Estimated by a model fitted to DFT

baddeleyite-type hafnium(IV) oxide, Ba–O defect pair (Ba_Hf–Oᵢ); estimated HSE06; binding energy Eb (neutral pair from neutral constituents, energy cost of separating the pair) 1.6 eV
Al2O3 (space group C2/m), Pt migration by the interstitial mechanism, θ-phase, charge +1; surrogate r2SCAN; migration barrier 0.62 eV
4H-SiC (space group P63mc), Ba on C's site next to a vacancy of C; estimated HSE06 (remark: shallow levels aren't counted); (2-/-) CTL above the VBM 2.67 eV
β-Ga2O3 (space group C2/m), vacancy of Ga next to a vacancy of Ga; estimated HSE06 (remark: shallow levels aren't counted); (4-/3-) CTL above the VBM 2.5 eV
zinc-blende gallium monophosphide (space group F-43m), Sbᵢ migration, charge state +1; ML-r2SCAN; migration barrier 0.9 eV
diamond cubic elemental silicon, F–Mn defect pair (Fᵢ–Mnᵢ); surrogate HSE06; binding energy Eb (Fᵢ⁻ + Mnᵢ⁺ → (Fᵢ–Mnᵢ)⁰, energy cost of separating the pair) 1.3 eV
zinc-blende gallium(III) antimonide (space group F-43m), As–Ga defect pair (AsSb–GaSb); ML-predicted HSE06 (remark: shallow levels aren't counted); acceptor ionization energy (-/0) 0.14 eV
monoclinic hafnium zirconate (space group Pc), Si–K defect pair (Si_O–Kᵢ), atomically ordered alloy; estimated HSE06; binding energy Eb (Si_O⁴⁺ + Kᵢ⁺ → (Si_O–Kᵢ)⁵⁺, energy cost of separating the pair) -0.29 eV